Output of a DFT surrogate.

Formula; Space group; Case; Theory; Remark; Result
WTa2O8; #8; W_i defect, in the growth that favours it most; ML-r2SCAN with HSE06 band edges; further charges may be stable; defect formation energy E^f for a mid-gap Fermi level -1.48 eV
Sr2OCN2; #166; Li_Sr defect, in the growth that favours it most; ML-r2SCAN with HSE06 band edges; further charges may be stable; defect formation energy E^f for a mid-gap Fermi level 1.16 eV
La3Y3SnSe10; Pnma; interstitial H; an ML model of the study of a defect (r2SCAN+rVV10, against HSE06's band edges); further charges may be stable; E_f(defect) at E_F = (E_V + E_C)/2 for the most favorable chemical potentials 1.42 eV
SnGa4O7; #31; H_i defect, in the growth that favours it most; ML-r2SCAN with HSE06 band edges; further charges may be stable; defect formation energy E^f for a mid-gap Fermi level 0.47 eV
GaAgTeS; #9; Ni_Ga defect; an ML model of the study of a defect (r2SCAN+rVV10, against HSE06's band edges); further charges may be stable; E_f(defect) at E_F = (E_V + E_C)/2 for the most favorable chemical potentials 0.80 eV
MoMn2La2O8; #5; O_i defect, in the growth that favours it most; ML-r2SCAN with HSE06 band edges; further charges may be stable; defect formation energy E^f for a mid-gap Fermi level 1.39 eV
Si40C39; #82; V_C defect, in the growth that favours it most; ML-r2SCAN with HSE06 band edges; further charges may be stable; defect formation energy E^f for a mid-gap Fermi level 2.83 eV
Ca2P2Se6; #148; N_P defect; an ML model of the study of a defect (r2SCAN+rVV10, against HSE06's band edges); further charges may be stable; E_f(defect) at E_F = (E_V + E_C)/2 for the most favorable chemical potentials 2.57 eV
AsSe2; #5; P_Se defect, in the growth that favours it most; ML-r2SCAN+rVV10 with HSE06 band edges; further charges may be stable; defect formation energy E^f for a mid-gap Fermi level 1.00 eV
Nb2ZrO7; #8; H_i defect; an ML model of the study of a defect (r2SCAN, against HSE06's band edges); further charges may be stable; E_f(defect) at E_F = (E_V + E_C)/2 for the most favorable chemical potentials -0.42 eV
NdMoO4Br; P-1; F on O's site, in the growth that favours it most; ML-r2SCAN with HSE06 band edges; further charges may be stable; defect formation energy E^f for a mid-gap Fermi level 1.06 eV
ZnSrO2; #62; N_O defect, in the growth that favours it most; ML-r2SCAN with HSE06 band edges; further charges may be stable; defect formation energy E^f for a mid-gap Fermi level 2.33 eV
InAl2N3; P63mc; interstitial Al, in the growth that favours it most; ML-r2SCAN with HSE06 band edges; further charges may be stable; defect formation energy E^f for a mid-gap Fermi level 4.79 eV
ZnAsO3; #148; Cu_As defect, in the growth that favours it most; ML-r2SCAN with HSE06 band edges; further charges may be stable; defect formation energy E^f for a mid-gap Fermi level 2.73 eV
Mg2HgCdSe4; I-42m; Li on Hg's site, in the growth that favours it most; ML-r2SCAN+rVV10 with HSE06 band edges; further charges may be stable; defect formation energy E^f for a mid-gap Fermi level 0.37 eV
ZnCs2GeSe4; #121; Al_Ge defect, in the growth that favours it most; ML-r2SCAN with HSE06 band edges; further charges may be stable; defect formation energy E^f for a mid-gap Fermi level 0.00 eV
AgP15; #2; W_P defect; an ML model of the study of a defect (r2SCAN+rVV10, against HSE06's band edges); further charges may be stable; E_f(defect) at E_F = (E_V + E_C)/2 for the most favorable chemical potentials 4.73 eV
NaK2Sb; #216; V_K defect, in the growth that favours it most; ML-r2SCAN with HSE06 band edges; further charges may be stable; defect formation energy E^f for a mid-gap Fermi level 0.06 eV
SnSr2O4; #64; K_Sr defect, in the growth that favours it most; ML-r2SCAN with HSE06 band edges; further charges may be stable; defect formation energy E^f for a mid-gap Fermi level 0.16 eV
Nb2CaO6; #38; Ca_Nb defect, in the growth that favours it most; ML-r2SCAN with HSE06 band edges; further charges may be stable; defect formation energy E^f for a mid-gap Fermi level 2.98 eV
Cs4Cr2S5; P-1; interstitial H, in the growth that favours it most; ML-r2SCAN+rVV10 with HSE06 band edges; further charges may be stable; defect formation energy E^f for a mid-gap Fermi level 1.02 eV
MgCaSi2O6; #15; Al_Si defect, in the growth that favours it most; ML-r2SCAN with HSE06 band edges; further charges may be stable; defect formation energy E^f for a mid-gap Fermi level 0.31 eV
Ba2As7Br; #11; H_i defect; an ML model of the study of a defect (r2SCAN, against HSE06's band edges); further charges may be stable; E_f(defect) at E_F = (E_V + E_C)/2 for the most favorable chemical potentials 1.43 eV
Zn2SnO4; Cmmm; Os on Sn's site, in the growth that favours it most; ML-r2SCAN with HSE06 band edges; further charges may be stable; defect formation energy E^f for a mid-gap Fermi level 0.08 eV
CuLa3GeSe7; #173; Ag_i defect, in the growth that favours it most; ML-r2SCAN+rVV10 with HSE06 band edges; further charges may be stable; defect formation energy E^f for a mid-gap Fermi level 1.33 eV
GaAs; #216; Si_Ga defect, in the growth that favours it most; ML-r2SCAN with HSE06 band edges; further charges may be stable; defect formation energy E^f for a mid-gap Fermi level 0.34 eV
MgZn3O4; Cm; Sn on O's site, in the growth that favours it most; ML-r2SCAN with HSE06 band edges; further charges may be stable; defect formation energy E^f for a mid-gap Fermi level 3.33 eV
ScAgP2S6; #163; Br_S defect, in the growth that favours it most; ML-r2SCAN+rVV10 with HSE06 band edges; further charges may be stable; defect formation energy E^f for a mid-gap Fermi level 1.52 eV
MgGeAsP; P-1; Tm on Mg's site, in the growth that favours it most; ML-r2SCAN with HSE06 band edges; further charges may be stable; defect formation energy E^f for a mid-gap Fermi level 1.67 eV
Bi2OS2; #129; Pd_i defect; an ML model of the study of a defect (r2SCAN+rVV10, against HSE06's band edges); further charges may be stable; E_f(defect) at E_F = (E_V + E_C)/2 for the most favorable chemical potentials 1.08 eV
Ba2Ge; Pnma; Sb on Ge's site, in the growth that favours it most; ML-r2SCAN with HSE06 band edges; further charges may be stable; defect formation energy E^f for a mid-gap Fermi level -0.09 eV
Ti2Al2O7; #12; Ti_Al defect, in the growth that favours it most; ML-r2SCAN with HSE06 band edges; further charges may be stable; defect formation energy E^f for a mid-gap Fermi level -0.93 eV